Values estimated by a neural network for possibly hypothetical materials (not first-principles results):

Crystal, Symmetry, Case, Theory, Remark, Result
Cr2K2O7, C2/c, -, ML-r²SCAN, -, mh 21.3 m_0
As2Se11W4, P3, -, ML-HSE, -, predicted band gap 1.57 eV
Ir3W (0001), P6_3/mmc, -, ML-RPBE, -, RPBE-calculated oxygen adsorption energy ΔE_O* -0.38 eV
AgZn2InSe4, I-42m, "(001) surface, from the bulk band edges", ML-r²SCAN+rVV10, -, VBM depth below vacuum 5.44 eV
"a-HfSiO4 with an YSb metal gate, with 7 interfacial O atoms per nm²", -, -, ML-r²SCAN, a learned potential made the glass; this method failed a lab check, "Φm,eff 4.06 eV"
Al3GaSb4, P-43m, (100) surface, an ML model of the study of adsorption in HSE06+D4 (starting from r²SCAN's structures), -, S adsorption energy (HSE06+D4) -1.04 eV
"Si(110) contacted by LaSe, with segregated Se", -, -, ML-r²SCAN with HSE06 band edges, this method failed a lab check, n-type SBH 0.63 eV
Bi3HgNi4 (112), P4/mmm, -, ML-r²SCAN+rVV10, -, electron work function 4.24 eV
4H-SiC–a-Nb0.8Al0.2O2.3 interface, -, -, ML-r²SCAN with hybrid band edges, a learned potential made the glass; this method failed a lab check, CBO (Nb0.8Al0.2O2.3 minus 4H-SiC) -0.16 eV
TiN(001) on SnO2(110) (rutile structure), -, -, ML-r²SCAN+rVV10, this method failed a lab check, separation work 1.74 J m-2
KSmS2(0001) (R-3m)/CaMg2Sb2(10-11) (P-3m1) heterointerface, -, -, ML-r²SCAN+rVV10 with HSE06 band edges, 4f levels left out, valence band offset (KSmS2 relative to CaMg2Sb2) -0.85 eV
R-3m Sb2Te3(0001) on Pm-3m RuAl(110), -, -, ML-r²SCAN+rVV10, this method failed a lab check, ideal work of separation (W_sep) 1.71 J m-2
amorphous Hf60Al25La8Si7 oxide, -, -, ML-r²SCAN+rVV10, a learned potential made the glass, mass per unit volume 7.44 g/cc
BiCoS5Y, Pmc2_1, -, ML-r²SCAN+rVV10, -, formation enthalpy -0.95 eV per atom
"interface of LaAl0.75Sc0.25O3 with Ca0.5Pb0.5Hf0.25Ge0.75O3, pseudomorphic on LaAlO3(001)", -, -, an ML model of a dielectric-dependent hybrid + SOC, this method failed a lab check, conduction band offset (Ca0.5Pb0.5Hf0.25Ge0.75O3 relative to LaAl0.75Sc0.25O3) -1.27 eV
Sr8Ti3SiIr4O24, I-42m, -, ML-r²SCAN, -, predicted band gap 0.00 eV
Pd2RbSe3, I-43m, -, ML-r²SCAN, -, bulk modulus K 26.0 GPa
Co17Se20, P-1, -, ML-r²SCAN, -, plasma frequency ωp 1.14 eV
GeN, P3m1, nitrogen interstitial (N_i), ML-HSE, further charges may be stable, acceptor ionization energy (-/0) 1.03 eV
Mg5Si2Ir2Au2O4, R-3m, -, ML-r²SCAN, -, shear modulus μ 77 GPa
amorphous Ta14Sb8Se78, -, -, ML-r²SCAN+rVV10, a learned potential made the glass, Young's modulus (Y) 19.8 GPa
As, R-3m, dilute solid solution of manganese, ML-r²SCAN+rVV10, -, solution energy referenced to the solute's elemental chemical potential 0.26 eV
Pnma Co2Si(100) on Pm-3m CsBr(110), -, -, ML-r²SCAN+rVV10 with HSE06 band edges, this method failed a lab check, n-type SBH 1.94 eV
"interface of Ba0.5Pb0.5SnO3 with BiAl0.5Sc0.5S3, pseudomorphic on Ba0.5Sr0.5Hf0.25Sn0.75O3(001)", -, -, an ML model of a dielectric-dependent hybrid + SOC, this method failed a lab check, conduction band offset (BiAl0.5Sc0.5S3 relative to Ba0.5Pb0.5SnO3) 0.54 eV
AlAs(110) contacted by Cr3Ge, -, -, ML-r²SCAN, -, γ_int 1.89 J m-2
MnSb3Sc5 (10-10), P6_3/mcm, -, ML-r²SCAN, -, electron work function 4.02 eV
BeKLuS3, P-1, -, ML-DD-RSH-CAM with spin-orbit coupling, -, predicted band gap 4.42 eV
Mn2NbPt3, Cm, -, ML-r²SCAN, -, shear modulus μ 80 GPa
Mg3Ni3O8Pd, R-3m, at T = 300 K, ML-r²SCAN+U, -, isotopically pure κph 15.6 W m-1 K-1
LiSiS2, P-1, -, ML-HSE, -, predicted band gap 3.34 eV
Ge2MnPd3, Pnma, "neutral vacancy on the germanium sublattice (VGe), μ_Ge at the Ge-rich limit", ML-r²SCAN, -, ΔEf 1.39 eV
C2TiV, P4/mmm, -, ML-r²SCAN, -, orientation-averaged linear expansion coefficient α(300 K) 6.9 10⁻⁶/K